Machine-learning estimates for real and hypothetical materials (not first-principles results):

At the ML-r²SCAN level, PO2 (Pmn21, no. 31) (at T = 300 K) shows a lattice thermal diffusivity αL of 1.5 mm²/s.
At the ML-r2SCAN+U level, nickel vanadium oxide (NiVO4) (I41md, no. 109) (at T = 300 K) shows a lattice thermal diffusivity αL of 2.7 mm²/s.
At the ML-r2SCAN+U level, CaMn(SeO4)2 (R-3, no. 148) (at T = 300 K) shows a lattice thermal diffusivity αL of 0.5 mm²/s.
At the ML-r2SCAN+U level, ordered Ba0.5Ca0.5TiO3 (Fm-3m, no. 225) (at T = 300 K) shows a lattice thermal diffusivity αL of 1.4 mm²/s.
According to ML-r2SCAN+rVV10, Zn2P2O6 (C2/m, no. 12) (at T = 300 K) has a lattice thermal diffusivity αL of 1.4 mm²/s.
According to ML-r²SCAN, Ca4As2HBr (R-3m, no. 166) (at T = 300 K) has a lattice thermal diffusivity αL of 1.6 mm²/s.
According to ML-r²SCAN, potassium lanthanum sulfide (KLaS2) (P21/c, no. 14) (at T = 300 K) has a lattice thermal diffusivity αL of 1.6 mm²/s.
At the ML-r²SCAN level, YBi2O4Br (P4/mmm) (at 300 K) shows a lattice thermal diffusivity αL of 3.6 mm²/s.
At the ML-r²SCAN level, NbO(PO4) (Pna21, no. 33) (at T = 300 K) shows a lattice thermal diffusivity αL of 0.9 mm²/s.
At the ML-r²SCAN level, barium magnesium rhodium oxide (Ba2MgRhO6) (I4/m, no. 87) (at T = 300 K) shows a lattice thermal diffusivity αL of 1.5 mm²/s.
According to ML-r2SCAN+rVV10, MgS2O6F2 (P-3, no. 147) (at T = 300 K) has a lattice thermal diffusivity αL of 1.0 mm²/s.
According to ML-r²SCAN, Mg3Zn3Te4Se2S6 (P21/c, no. 14) (at T = 300 K) has a lattice thermal diffusivity αL of 1.6 mm²/s.